| formula | symmetry | system | functional | remark | result |
|---|---|---|---|---|---|
| amorphous iron-lanthanum-lead alloy (77 at.% Fe, 13 at.% La and 10 at.% Pb) | - | - | ML-r2SCAN | a learned potential made the glass; the modulus is about 15% above a fully relaxed glass's | Young's modulus (Y) 75 GPa |
| zinc silicon diphosphide (ZnSiP$_2$) | I$\bar{4}$2d, #122 | - | ML-r2SCANh | - | E$_{form}$ -0.43 eV per atom |
| SrAuBi | F$\bar{4}$3m, #216 | - | ML-PBEsol with spin–orbit coupling | - | ρ(300 K) 42.7 μΩ cm |
| CrP2 on ZnO(000-1) | - | - | ML-r2SCAN | - | interface energy 0.88 J/m² |
| (010)-oriented Sm$_2$Tc$_3$Si$_4$ surface | P$\bar{1}$, #2 | - | ML-r2SCAN | - | surface energy σ 1.70 J/m² |
| In0.125Ga0.875As0.1875Sb0.8125/AlSb on ZnTe(001) | - | - | ML-HSE06 with spin–orbit coupling | this method failed a lab check | conduction band step from In$_{0.125}$Ga$_{0.875}$As$_{0.1875}$Sb$_{0.8125}$ to AlSb 0.64 eV |
| Li$_2$FeAu$_2$ | I4/mmm, #139 | - | ML-PBEsol | - | E$_{form}$ -0.20 eV per atom |
| Rb$_3$LiCo$_2$Br$_8$ | P$\bar{3}$m1, #164 | - | ML-HSE06 | - | estimated bandgap 4.13 eV |
| Rb2Cu2ThS4 | C2/m | neutral Cu vacancy, Cu-rich | ML-r2SCAN | - | defect formation energy 0.57 eV |
| RbNa$_2$Ag$_3$As$_2$ | R$\bar{3}$m, #166 | - | ML-r2SCAN+rVV10 | - | electron effective mass m* 0.211 m_e |
| Na$_{0.5}$Ag$_{0.5}$TaO$_3$/potassium niobate heterojunction on Ca$_{0.5}$Pb$_{0.5}$Zr$_{0.75}$Ti$_{0.25}$O$_3$(001) | - | - | an ML model of a dielectric-dependent hybrid with spin–orbit coupling | this method failed a lab check | conduction band step from Na$_{0.5}$Ag$_{0.5}$TaO$_3$ to KNbO$_3$ -0.90 eV |
| Al0.375Ga0.625P/In0.25Al0.5Ga0.25As0.9375Sb0.0625 on Al0.5Ga0.5P(001) | - | - | ML-HSE06 with spin–orbit coupling | this method failed a lab check | conduction band step from Al$_{0.375}$Ga$_{0.625}$P to In$_{0.25}$Al$_{0.5}$Ga$_{0.25}$As$_{0.9375}$Sb$_{0.0625}$ -0.12 eV |
| CdZnSe2 | I-42d | Mg on Cd's site, in the growth that favours it most | ML-r2SCAN+rVV10 with HSE06 band edges | further charges may be stable | formation energy ΔE$_f$ with the Fermi level at the center of the bandgap 0.04 eV |
| (10$\bar{1}$0)-oriented Yb$_2$Ti$_{19}$W$_{15}$Se$_4$ surface | P6$_3$/m, #176 | - | ML-RPBE | - | RPBE-calculated adsorption energy E$_{ads}$ for OH -2.18 eV |
| (010)-oriented SnNbF$_6$ surface | Immm, #71 | from the bulk band edges | ML-r2SCAN | - | VBM depth below vacuum 4.94 eV |
| Sn$_3$In$_2$Se$_2$ | R$\bar{3}$m, #166 | - | ML-r2SCAN | - | shear modulus μ 19.6 GPa |
| Mg2SiO4 | Imma | Ga on Mg's site | ML-r2SCAN with HSE06 band edges | further charges may be stable | (0/-) level relative to the valence band maximum 5.99 eV |
| amorphous Ti27As45Te28 | - | - | ML-r2SCAN with HSE06's shift | a learned potential made the glass; this method failed a lab check | estimated E$_g$ (Tauc) 1.28 eV |
| Ta6Te16Si7 | Fm-3m | - | ML-r2SCAN | - | α$_V$/3 at 300 K 10.2 10⁻⁶/K |
| Ho$_6$ZnO$_7$(PO$_4$)$_2$ | C2, #5 | Al$_{Zn}$ | ML-r2SCAN with HSE06 band edges | further charges may be stable; 4f levels left out | (+/0) level relative to the valence band maximum 5.18 eV |
| CaCu$_3$Sb$_2$Pd | P4/mbm, #127 | - | ML-r2SCAN | - | estimated bandgap 0.00 eV |
| trinickel diselenide (10$\bar{1}$1) on a strontium bromide (001) substrate | - | - | ML-r2SCAN+rVV10 with HSE06 band edges | this method failed a lab check | electron injection barrier 2.76 eV |
| (100)-oriented AgYS$_2$ surface | Pnma, #62 | - | ML-r2SCAN | - | VBM depth below vacuum 6.16 eV |
| Ba$_2$Sc$_2$Ni$_2$Ge$_3$ | C2/m, #12 | - | ML-r2SCAN | - | intraband plasma energy at the r2SCAN level 2.10 eV |
| RaSiSe$_6$S$_3$ | Ccc2, #37 | Ra$_{Si}$ | ML-HSE06 | further charges may be stable | (0/-) level relative to the valence band maximum 0.96 eV |
| Ca$_5$Au$_3$ contact on germanium(110) | - | - | ML-r2SCAN with HSE06 band edges | this method failed a lab check | electron injection barrier 0.58 eV |
| (100)-oriented Tb$_4$GaSbS$_9$ surface | Aea2, #41 | - | ML-r2SCAN | 4f levels left out | VBM depth below vacuum 5.76 eV |
| BaYAuTe2S | P2 | - | ML-HSE06 | - | estimated bandgap 1.37 eV |
| amorphous arsenic-tellurium-selenium (22 at.% As, 48 at.% Te and 30 at.% Se) | - | - | an ML model of a learned potential | - | mass per unit volume 5.11 g/cm³ |
| (20$\bar{2}$1)-oriented Fe$_4$CoAl surface | P3m1, #156 | - | ML-r2SCAN | - | electron work function 4.16 eV |
| Y$_5$Ge$_3$ contact on silicon(110) | - | - | ML-r2SCAN with HSE06 band edges | this method failed a lab check | electron injection barrier 0.32 eV |
| amorphous Fe49Zr34Ni11Al6 | - | - | ML-r2SCAN | a learned potential made the glass | density (d) 7.09 g/cm³ |